compound & space group & case & theory & remark & result \\
\hline
Ir(111) on WO3(−101) (monoclinic tungsten trioxide structure) & - & - & ML-r2SCAN+rVV10 with HSE06 band edges & - & E$_{c}$ − E$_{F}$ at the interface 0.08 eV \\
O$_{7}$Au(100) surface & Fm-3m & - & ML-DFT (r2SCAN) & - & surface energy γ 0.14 J/m2 \\
As$_{43}$Ge$_{20}$S$_{30}$Se$_{7}$ glass & - & - & ML-r2SCAN+D3 & a learned potential made the glass & form. energy -0.05 eV atom⁻¹ \\
CuTi6N4 & Cmcm & (001) surface & ML-DFT (r2SCAN) & - & surface energy γ 2.22 J/m2 \\
P$_{12}$Se$_{53}$Ge$_{35}$ glass & - & - & ML-r2SCAN with HSE06's shift & a learned potential made the glass; this method failed a lab check & predicted Tauc band gap 1.26 eV \\
LiCdAlF$_{6}$ & P2/c & - & ML-DFT (r2SCAN) & - & high-frequency dielectric constant ε$_{∞}$ (r2SCAN) 2.16 \\
P-1 Te3SeO8(001) on I-42d AgGaTe2(101) & - & - & ML-r2SCAN+rVV10 with HSE06 band edges & - & valence-band edge of Te$_{3}$SeO$_{8}$ above that of AgGaTe$_{2}$ -2.30 eV \\
MgO & Fm-3m & (110) surface & ML-r2SCAN+U & - & ionization potential 5.28 eV \\
BL NbTe$_{2}$ & - & - & ML-r2SCAN+rVV10 & this method failed a lab check & separation energy per unit area 0.452 J/m2 \\
HgCd2O3 & R-3m & La on Hg's site & ML-r2SCAN with HSE06 band edges & further charges may be stable & (1+/0) CTL above the VBM 1.24 eV \\
AlN(11−20)–Ni(001) interface & - & - & ML-r2SCAN+rVV10 & this method failed a lab check & interface separation energy 2.53 J/m2 \\
Sr$_{2}$AlCrCo$_{2}$F$_{15}$ & Immm & - & ML-r2SCAN+U & - & effective mass of electrons 16.3 mₑ \\
amorphous Co49Si35La11Hf5 oxide & - & - & ML-r2SCAN+rVV10 & a learned potential made the glass & energy of formation from the elements -2.64 eV atom⁻¹ \\
As$_{36}$Te$_{64}$ glass & - & - & ML-r2SCAN+D3 & a learned potential made the glass & form. energy 0.12 eV atom⁻¹ \\
K$_{2}$Cu$_{2}$HfTe$_{4}$ & C222 & - & ML-DFT (r2SCAN) & - & high-frequency dielectric constant ε$_{∞}$ (r2SCAN) 6.24 \\
Sm2LiKSb2O8 & P-1 & (001)-oriented surface, from the bulk band edges & ML-DFT (r2SCAN) & 4f levels left out & ionization potential 4.60 eV \\
CdTa/a-ZrO$_{2}$, with 7 interfacial O atoms per nm² & - & - & ML-DFT (r2SCAN) & a learned potential made the glass & unrelaxed W$_{sep}$ 2.77 J/m2 \\
LiAl6Sb6I & Pmn21 & (110) surface & ML-DFT (r2SCAN) & - & ionization potential 5.16 eV \\
U2RuCs3O9 & P-3m1 & - & ML-DFT (r2SCAN) & - & formation energy per atom -2.55 eV atom⁻¹ \\
CdRuO3 & R-3m & (10-17) surface, from the bulk band edges & ML-r2SCAN+U & - & ionization potential 5.19 eV \\
TlHgSe & C2/m & mercury monovacancy (V$_{\mathrm{Hg}}$), under the most favorable growth conditions for the defect & ML-r2SCAN+rVV10 with HSE06 band edges & further charges may be stable & formation energy for E$_{F}$ in the middle of the band gap 0.63 eV \\
Ag$_{3}$W$_{3}$O$_{9}$(AsO$_{4}$) & P-1 & (010) slab & ML-DFT (r2SCAN) & - & ionization potential 6.53 eV \\
38K$_{2}$O-17.1Al$_{2}$O$_{3}$-23.3TiO$_{2}$-21.7SiO$_{2}$ glass (mol%) & - & - & ML-r2SCAN+rVV10 & a learned potential made the glass & mass density 2.63 g cm⁻³ \\
MnNbMoO$_{6}$ & P4$_{2}$nm & - & ML-r2SCAN+U and HSE06 & - & static dielectric constant κ 66 \\
NaPrGeO$_{4}$ & Pnma & - & ML-DFT (r2SCAN) & - & effective mass of electrons 0.48 mₑ \\
cubic PbTe(110) on cubic PbTiO$_{3}$(100) & - & - & ML-r2SCAN+rVV10 & this method failed a lab check & work of separation per unit area 0.50 J/m2 \\
ZnCdSe (37.5% Zn)/In$_{0.6875}$Al$_{0.25}$Ga$_{0.0625}$As$_{0.9375}$P$_{0.0625}$, pseudomorphic on InP(001) & - & - & ML-HSE06 + SOC & this method failed a lab check & valence-band edge of Zn$_{0.375}$Cd$_{0.625}$Se above that of In$_{0.6875}$Al$_{0.25}$Ga$_{0.0625}$As$_{0.9375}$P$_{0.0625}$ -0.70 eV \\
orthorhombic AgCuS(010)/orthorhombic OsAs$_{2}$(001) heterointerface & - & - & ML-r2SCAN+rVV10 with HSE06 band edges & - & valence-band edge of AgCuS above that of OsAs$_{2}$ -0.03 eV \\
MnSi(BO$_{3}$)$_{2}$ & R-3 & - & ML-r2SCAN+U and HSE06 & - & high-frequency dielectric constant 3.11 \\
cubic ScAl$_{3}$(110) contact to tetragonal AlGaAs$_{2}$(112) [zincblende (110)], fit 4 & - & - & ML-r2SCAN+rVV10 with HSE06 band edges & this method failed a lab check & E$_{c}$ − E$_{F}$ at the interface 1.00 eV \\
monolayer PtTe2 on ZrN(100) & - & - & ML-r2SCAN+rVV10 with HSE06 band edges & this method failed a lab check & E$_{c}$ − E$_{F}$ at the interface 0.60 eV \\
Co$_{4}$Ge & R-3m & neutral germanium monovacancy (V$_{\mathrm{Ge}}$), Ge-rich & ML-DFT (r2SCAN) & - & formation energy 1.42 eV \\